Calculated results with some random noise added

wurtzite AlN (space group P63mc), Mg_Al substitution next to an O atom occupying a N site by approximate HSE06 -> thermodynamic +1/0 level above the valence band 0.07 eV